Estimates, from a fitted model

Columns: ML-estimated formation enthalpy [eV/atom]; ML-estimated polycrystalline bulk modulus [gigapascals]
Rb₂NaYCl₆: -2.45 19.8
YSbO₄: -2.70 158
InSBr (indium sulfide bromide) (Pnma): -0.90 21.5
Sc₆HfTe₅ (C2/m): -1.23 69
NbIn1.63Cu0.37: -0.14 119
BaPtS3: -1.16 42.5
ZnN₂: 0.12 80
AsPd₇: -0.21 170
LiCuN: -0.17 84
Tl2Pr: -0.48 52
Fe₁.₁₁Te₀.₉₄S₀.₀₆: -0.18 37.6
NiIn₃: -0.17 77
Cs₂Mo₂CO₇: -2.03 48.3
CsPI₆ (R3̄): -0.50 9.1
TiV₂: -0.04 138
CaSiRhO₄F: -2.66 113
Ba₂AlSi₅H₃N₁₀: -1.20 117
BaMo₆Te₈ (R3̄): -0.50 44.6
CuCo2Se4: -0.38 100
Mo₃W₂O₁₂: -2.09 181
Al₄Pd₃: -0.83 142
Sr4P2O9: -3.27 84
BaGe₃Br₁₄: -1.03 11.1
Rb2ReBr6: -1.23 14.8
Sc4Pb: -0.42 62
SrMg₂GeH₁₀: -0.19 35.7
Fe₄B₃: -0.31 233
Ca₀.₉₅Ba₀.₀₅F₂ (Pnma): -4.24 75
Cu₆F₄O₉: -0.78 61
CdZrO₃ (cadmium zirconate): -2.81 159
HoPS₄ (holmium thiophosphate): -1.21 45.9
Cs3Si4P3H10O18: -2.12 28.0